## amorphous Zn0.95Zr0.05O0.74N0.21
ML-r2SCAN+rVV10 results
remark: a learned potential made the glass
dens.: 5.46 g/cm3

## NiInCr4S8 (F-43m)
ML-DFT (r2SCAN) results
shear elastic modulus: 40.7 GPa

## carbon (P6_3/mmc), dilute limit of Pd doping
ML-r2SCAN+rVV10 results
heat of solution with respect to the pure elemental solute: 6.15 eV

## Sr2AgBiS4 (Fmm2), strontium on the bismuth site
ML-hybrid DFT (HSE06) results
remark: further charges may be stable
(0/-1) charge transition level above the VBM: 0.01 eV

## AgCuInGaTe4 (I-4), substitutional tin impurity at the indium site
ML-hybrid DFT (HSE06) results
remark: further charges may be stable
(+1/0) charge transition level above the VBM: 0.73 eV

## IrTe2 on c-BN(001)
ML-r2SCAN with HSE06 band edges results
remark: this method failed a lab check
n-type SBH: 3.42 eV

## BaZnSnSe4 (Ama2), (010) surface
an ML model of the study of adsorption in HSE06 (starting from r2SCAN+rVV10's structures) results
HSE06 ΔE_ads(O): 1.81 eV

## BaDy2Ge4Rh2Se6S3(100) (Pm), from the bulk band edges
ML-hybrid DFT (HSE06) results
remark: 4f levels left out
IP: 5.11 eV

## Bi2O2(SeO4) (P21/c), (001) surface
ML-DFT (r2SCAN) results
IP: 6.81 eV

## Zr4AgSi4 (C2/m), (110) surface
ML-DFT (r2SCAN) results
surface energy γ: 1.90 J m⁻²

## Sc (P63/mmc), dilute K solute
ML-DFT (r2SCAN) results
heat of solution with respect to the pure elemental solute: 2.09 eV

## KBa7Bi4Sc4O24 (P-43m), neutral vacancy on the oxygen sublattice, O-rich regime
ML-DFT (r2SCAN) results
formation energy: 0.03 eV

## Ca2MgAsN (P2_1/m)
ML-r2SCAN and r2SCAN+rVV10 results
static dielectric constant: 16.6

## FeNiIrGa (F-43m)
ML-DFT (r2SCAN) results
Drude plasma frequency: 5.44 eV

## Re3Tc on amorphous SiO2
ML-DFT (r2SCAN) results
remark: a learned potential made the glass; this method failed a lab check
effective work function of the metal on the dielectric: 4.19 eV

## Y2CoSi2 (C2/m)
ML-DFT (r2SCAN) results
E_form: -0.76 eV/atom